Properties predicted by machine learning (not simulated directly).

| crystal | symmetry | functional | incompressibility [GPa] |
|---|---|---|---|
| Sn4Bi3As | I-42m | ML-r²SCAN+rVV10 | 39.8 |
| NaReMo3Br7O3 | I-4 | ML-r²SCAN+rVV10 | 21.0 |
| Nd2Co7V3 | P6/mmm | ML-r2SCAN | 131 |
| BaSrAuIn | Amm2 | ML-r2SCAN | 28.2 |
| Ba3CaAg3PtAu13 | P21/m | ML-r2SCAN | 83 |
| RbMg4P3 | P4/mmm | ML-r²SCAN+rVV10 | 35.0 |
| V3Sn4Sb3O20 | Cmc21 | ML-r2SCAN | 148 |
| Nb8Pt | I4/mmm | ML-r2SCAN | 194 |